Estimates for ideal, clean interfaces

Q: What does ML-predicted r2SCAN+rVV10 give for Fm-3m KBr(100) on Fm-3m CsF(100)?
A: The ideal work of separation (W_sep) is 0.2 J/m^2.

Q: What does ML-predicted r2SCAN+rVV10 give for Cr (110) deposited on Ti (0001)?
A: The ideal work of separation (W_sep) is 4.12 J/m^2.

Q: What does ML-predicted r2SCAN+rVV10 give for Cu15Si4 (110) deposited on TaSi2 (10-10)?
A: The ideal work of separation (W_sep) is 3.73 J/m^2.

Task: estimate the ML-predicted r2SCAN+rVV10 result for Os (0001) deposited on HfC (100).
Answer: ideal work of separation (W_sep) 3.56 J/m^2